# A fitted model's guesses for materials that may not exist (not first-principles results)

When Sc2TeSeBrF [P2_1, no. 4] is calculated with ML-r2SCAN+rVV10 shifted to the HSE06 gap, the birefringence at long wavelengths is 0.33.

We ran ML-r2SCAN shifted to the HSE06 gap+SOC on C8H20I4Ba2Pb [P2_1/c, no. 14] and found that its birefringence at long wavelengths is 0.038.

When LiMnNpSe3 [Cmcm] is calculated with ML-r2SCAN shifted to the HSE06 gap, the birefringence at long wavelengths is 0.226.

When Pb2Mn3(HAsO4)2(AsO4)2 [P2_1/c, no. 14] is calculated with ML-r2SCAN+U shifted to the HSE06 gap, the birefringence at long wavelengths is 0.0240.

When ZnGa2Se3Te [P1, no. 1] is calculated with ML-r2SCAN+rVV10 shifted to the HSE06 gap, the birefringence at long wavelengths is 0.036.

When BiPtSbO6 [P2/c] is calculated with ML-r2SCAN shifted to the HSE06 gap, the birefringence at long wavelengths is 0.108.

When KYMoO4(SO4) [I-4, no. 82] is calculated with ML-r2SCAN shifted to the HSE06 gap+SOC, the birefringence at long wavelengths is 0.029.

We ran ML-r2SCAN+rVV10 shifted to the HSE06 gap on RuHAtCl [R3m, no. 160] and found that its birefringence at long wavelengths is 0.34.

We ran ML-r2SCAN+U shifted to the HSE06 gap on Ga2VF4 [I4/mmm, no. 139] and found that its birefringence at long wavelengths is 0.0195.

We ran ML-r2SCAN shifted to the HSE06 gap+SOC on Cs6Rb4Ac5Bi5Se20 [C2/m, no. 12] and found that its birefringence at long wavelengths is 0.169.

When Sr2La2CoTe2O12 [R-3m, no. 166] is calculated with ML-r2SCAN+U shifted to the HSE06 gap, the birefringence at long wavelengths is 0.036.

When Rb2K2HgSb2 [R-3m, no. 166] is calculated with ML-r2SCAN+rVV10 shifted to the HSE06 gap, the birefringence at long wavelengths is 0.75.

We ran ML-r2SCAN+rVV10 shifted to the HSE06 gap on KRb2CeS2O2 [P-1, no. 2] and found that its birefringence at long wavelengths is 0.203.

When C10H6Cl4AsS2N2 [P-1, no. 2] is calculated with ML-r2SCAN+rVV10 shifted to the HSE06 gap, the birefringence at long wavelengths is 0.60.

We ran ML-r2SCAN+U shifted to the HSE06 gap on MnRhF5 [P-1] and found that its birefringence at long wavelengths is 0.123.

We ran ML-r2SCAN shifted to the HSE06 gap+SOC on GdYBr3 [C2/m] and found that its birefringence at long wavelengths is 0.44.

When Mn2H8N8O6 [P2_1, no. 4] is calculated with ML-r2SCAN+rVV10 shifted to the HSE06 gap, the birefringence at long wavelengths is 0.29.

When YZn6Ge2OF17 [P1, no. 1] is calculated with ML-r2SCAN shifted to the HSE06 gap, the birefringence at long wavelengths is 0.036.

We ran ML-r2SCAN shifted to the HSE06 gap on CaGa12O19 [P63/mmc] and found that its birefringence at long wavelengths is 0.0124.

We ran ML-r2SCAN shifted to the HSE06 gap on Mg6Sn2Ge [Immm, no. 71] and found that its birefringence at long wavelengths is 0.0159.

When TlYMnI6 [P312, no. 149] is calculated with ML-r2SCAN+U+rVV10 shifted to the HSE06 gap, the birefringence at long wavelengths is 0.029.

When Na4Ba2SnP4 [Cc] is calculated with ML-r2SCAN+rVV10 shifted to the HSE06 gap, the birefringence at long wavelengths is 0.046.

We ran ML-r2SCAN+U shifted to the HSE06 gap on In2Cr3F8 [P-1] and found that its birefringence at long wavelengths is 0.255.

We ran ML-r2SCAN+rVV10 shifted to the HSE06 gap on C14F12Br2Te2 [C2/c, no. 15] and found that its birefringence at long wavelengths is 0.58.

We ran ML-r2SCAN+U+rVV10 shifted to the HSE06 gap on Mo3SO8 [C2/m, no. 12] and found that its birefringence at long wavelengths is 0.36.

We ran ML-r2SCAN shifted to the HSE06 gap on Rb6SrF8 [R-3, no. 148] and found that its birefringence at long wavelengths is 0.0012.

We ran ML-r2SCAN+rVV10 shifted to the HSE06 gap on Th(TeO3)2 [I-42m] and found that its birefringence at long wavelengths is 0.093.

When FeMgTe4 [Pnnm, no. 58] is calculated with ML-r2SCAN shifted to the HSE06 gap, the birefringence at long wavelengths is 0.62.

When Cs2YScTe4 [P31m, no. 157] is calculated with ML-r2SCAN+rVV10 shifted to the HSE06 gap, the birefringence at long wavelengths is 0.161.

When CsPuAlAg4Se6 [Cmce] is calculated with ML-r2SCAN+rVV10 shifted to the HSE06 gap, the birefringence at long wavelengths is 0.248.

When Ra2BaTe3 [P-3m1, no. 164] is calculated with ML-r2SCAN+rVV10 shifted to the HSE06 gap, the birefringence at long wavelengths is 0.0068.

We ran ML-r2SCAN shifted to the HSE06 gap on Na2[Al(OH)4]Cl [P4/nmm, no. 129] and found that its birefringence at long wavelengths is 0.0058.